Estimates for ideal, clean interfaces

Calculations on Cu2CdGeTe4(110) on top of neodymium nitride (100) with surrogate r2SCAN+rVV10 yield an interfacial work of separation of 1 J/m^2.
With surrogate r2SCAN+rVV10, we obtain for yttrium sesquicarbide (100) on top of BaNb7O9(001) an interfacial work of separation of 1.7 J/m^2.
With surrogate r2SCAN+rVV10, we obtain for Zr5Al3C(10-10) on top of thallium bromide (110) (remark: this method failed a lab check: work of separation) an interfacial work of separation of 0.91 J/m^2.
Calculations on P63/mmc Tl(0001) on Pm-3n V3Sn(100) with surrogate r2SCAN+rVV10 yield an interfacial work of separation of 1.6 J/m^2.
Calculations on nickel(111) on top of tellurium dioxide (100) with surrogate r2SCAN+rVV10 (remark: this method failed a lab check: work of separation) yield an interfacial work of separation of 0.98 J/m^2.
With surrogate r2SCAN+rVV10, we obtain for silica(001) (I-42d) on top of magnesium indium sulfide (100) an interfacial work of separation of 1.42 J/m^2.
Calculations on Fm-3m Ca(110) on P63/mmc Tm(0001) with surrogate r2SCAN+rVV10 yield an interfacial work of separation of 1.49 J/m^2.
With surrogate r2SCAN+rVV10, we obtain for cobalt aluminide (110) in contact with silica(110) (rutile structure) (remark: this method failed a lab check: a work of adhesion's change between two substrates) an interfacial work of separation of 1.13 J/m^2.
Calculations on copper gallium diselenide (103) on top of MgMoN2(0001) with surrogate r2SCAN+rVV10 yield an interfacial work of separation of 1.73 J/m^2.
With surrogate r2SCAN+rVV10, we obtain for K(110) on WC-ended W2C(110) (ζ-Fe2N structure) (remark: this method has passed no lab check, and failed one on pairs that react) an interfacial work of separation of 1.28 J/m^2.
Calculations on Pt2B(10-10) on top of iron diphosphide (001) with surrogate r2SCAN+rVV10 (remark: this method failed a lab check: work of separation) yield an interfacial work of separation of 3.1 J/m^2.
Calculations on bismuth ruthenate (110) on top of potassium auride oxide (110) with surrogate r2SCAN+rVV10 (remark: this method failed a lab check: work of separation) yield an interfacial work of separation of 0.9 J/m^2.
With surrogate r2SCAN+rVV10, we obtain for Ni5Ge3(100) on top of NbRh3(110) an interfacial work of separation of 4.15 J/m^2.
Calculations on diplatinum silicide (112) on top of PtSn(10-10) with surrogate r2SCAN+rVV10 yield an interfacial work of separation of 2.42 J/m^2.
With surrogate r2SCAN+rVV10, we obtain for niobium(110) on top of Ba2Bi2O5(011) (remark: this method failed a lab check: work of separation) an interfacial work of separation of 2.5 J/m^2.
With surrogate r2SCAN+rVV10, we obtain for zinc(0001) in contact with barium oxide (001) (rock salt structure) (remark: this method failed a lab check: a work of adhesion's change between two substrates) an interfacial work of separation of 0.82 J/m^2.
Calculations on Pt2Te3(0001) on top of beryllium selenide (110) with surrogate r2SCAN+rVV10 (remark: this method failed a lab check: work of separation) yield an interfacial work of separation of 0.27 J/m^2.
With surrogate r2SCAN+rVV10, we obtain for Nb3Pt(111) on top of arsenic(0001) an interfacial work of separation of 3.25 J/m^2.
With surrogate r2SCAN+rVV10, we obtain for Cmcm HfSi2(010) on Fm-3m PbS(100) (remark: this method failed a lab check: work of separation) an interfacial work of separation of 1.73 J/m^2.
With surrogate r2SCAN+rVV10, we obtain for lead selenide (110) on top of Ba2ZrO4(110) an interfacial work of separation of 0.81 J/m^2.
Calculations on P63/mmc Ru(0001) on Pm-3m ScRh3(100) with surrogate r2SCAN+rVV10 yield an interfacial work of separation of 4.87 J/m^2.
Calculations on Pd16S7(110) on top of cadmium telluride (110) with surrogate r2SCAN+rVV10 (remark: this method failed a lab check: work of separation) yield an interfacial work of separation of 1.48 J/m^2.
With surrogate r2SCAN+rVV10, we obtain for gallium antimonide (100) on top of copper aluminum ditelluride (001) an interfacial work of separation of 1.59 J/m^2.
Calculations on rhodium(III) oxide (100) on top of calcium oxide (100) with surrogate r2SCAN+rVV10 yield an interfacial work of separation of 1.29 J/m^2.